These calculated values have been blurred a little, so none is exact

Hf at a site normally held by Al directly beside an empty La lattice site in rhombohedral LaAlO3 was studied in approximate HSE06 (remark: the host may rearrange around Hf_Al–v_La(0)), where its binding energy (attraction positive) for Hf_Al(+1) + v_La(-1) → Hf_Al–v_La(0) equals 0.97 eV. Within approximate HSE06, a single S atom replacing O directly beside substitutional N on the O site in wurtzite ZnO (remark: N_O–S_O can rearrange into a lower defect) is found to have a binding energy, neutral complex from neutral partners of 0.34 eV. A nearest-neighbor pair of a Ti atom occupying a Hf site and substitutional Mg on the Hf sublattice in HfZrO4 (space group Pc) (an ordered alloy) was studied in approximate HSE06, where its charge-conserving binding energy for Mg_Hf(-2) + Ti_Hf(-2) → Mg_Hf–Ti_Hf(-4) equals -0.72 eV. A nearest-neighbor pair of phosphorus on the silicon site and a P_Si substitution in silicon was studied in approximate HSE06, where its binding energy (Fermi level at mid-gap) equals -1 eV. Within approximate HSE06, substitutional Al on the La site with an empty La lattice site as its nearest neighbour in hexagonal La2O3 (remark: Al_La–v_La can rearrange into a lower defect) is found to have an energy gain upon Al_La(0) + v_La(-3) → Al_La–v_La(-3) of 0.39 eV. The F_N-Mn_Ga complex in wurtzite GaN (space group P63mc) was studied in approximate HSE06, where its binding energy, neutral complex from neutral partners equals 1.95 eV. Within approximate HSE06, a complex of a nitrogen atom occupying a carbon site and an extra, interstitial hydrogen atom in 3C-SiC is found to have a binding energy (positive if they attract) (N_C(+1) + H_i(+1) → N_C–H_i(+2)) of -0.65 eV. Within approximate HSE06, the first-neighbour pair formed by the C-on-O substitution and the Fe_Ga substitutional defect in beta-Ga2O3 (space group C2/m) is found to have a defect-pair binding energy for C_O(-1) + Fe_Ga(-1) → C_O–Fe_Ga(-2) of -0.36 eV. Within approximate HSE06, a single B atom replacing Si next to a single Y atom replacing Hf in HfSiO4 (space group I41/amd) is found to have an association energy for B_Si(0) + Y_Hf(-1) → B_Si–Y_Hf(-1) of 0.62 eV. Nb on Zr's site next to interstitial O in monoclinic ZrO2 (space group P21/c) was studied in approximate HSE06 (remark: Nb_Zr–O_i(+1) is lower with its parts further apart), where its binding energy for Nb_Zr(+1) + O_i(0) → Nb_Zr–O_i(+1) equals -0.07 eV. Within approximate HSE06, a carbon atom occupying an aluminum site paired with a Ca_Al substitution in sapphire (Al2O3) is found to have a stabilization energy of the pair in C_Al(+2) + Ca_Al(+1) → C_Al–Ca_Al(+3) of 0.79 eV. Within approximate HSE06, Ga substituting for Ge directly beside a single F atom replacing O in rutile GeO2 is found to have a complex binding energy with E_F at mid-gap of 1.12 eV. Zn at an In site beside a N atom occupying a P site in zinc-blende InP was studied in approximate HSE06, where its binding energy (positive if they attract) (between neutral defects) equals -0.01 eV. Within approximate HSE06, the Si_Hf-Ta_Hf complex in polar orthorhombic HfO2 is found to have a binding energy (attraction positive) for Si_Hf(+1) + Ta_Hf(+1) → Si_Hf–Ta_Hf(+2) of -0.06 eV. Within approximate HSE06, the P_Si-Zr_Si complex in α-quartz SiO2 (remark: the host may rearrange around P_Si–Zr_Si(-1)) is found to have an energy gain upon P_Si(-1) + Zr_Si(0) → P_Si–Zr_Si(-1) of 1.44 eV. Within approximate HSE06, a single O vacancy next to the Al-on-Si substitution in zircon (ZrSiO4) is found to have a reaction energy gain for Al_Si(-1) + v_O(+2) → Al_Si–v_O(+1) of 1.12 eV. Mg substituting for In paired with a single N atom replacing O at nearest-neighbour distance in bixbyite In2O3 was studied in approximate HSE06, where its neutral-state association energy equals 1.33 eV. Within approximate HSE06, Mg substituting for Zn paired with N substituting for O at nearest-neighbour distance in crystalline InGaZnO4, with Ga and Zn ordered in rows is found to have a reaction energy gain for Mg_Zn(0) + N_O(-1) → Mg_Zn–N_O(-1) of 0.06 eV. In on Ge's site next to Si on Ge's site in diamond-cubic Ge (space group Fd-3m) was studied in approximate HSE06, where its binding energy (Fermi level at mid-gap) equals 0.19 eV. Within approximate HSE06, a nearest-neighbor pair of a C_B substitution and Be replacing a B atom in BN (space group F-43m) is found to have an energy lowering upon pairing, Be_B(-1) + C_B(+1) → Be_B–C_B(0) of 1.36 eV. Within approximate HSE06, Cd replacing a Ga atom beside Cd on the Ga site in zinc-blende GaP is found to have a neutral complex dissociation energy of 0.26 eV. Zr substituting for Al with Si on the Al sublattice as its nearest neighbour in wurtzite AlN was studied in approximate HSE06, where its complex binding energy, Si_Al(+1) + Zr_Al(-1) → Si_Al–Zr_Al(0) equals 1.02 eV. Within approximate HSE06, a nearest-neighbor pair of a missing O atom and Al substituting for Sc in bixbyite Sc2O3 is found to have a stabilization energy of the pair in Al_Sc(0) + v_O(+2) → Al_Sc–v_O(+2) of 0.87 eV. Mg occupying one C site and N occupying one C site on neighbouring sites in C (space group Fd-3m) was studied in approximate HSE06, where its binding energy at E_F = the valence band's top equals 1.71 eV.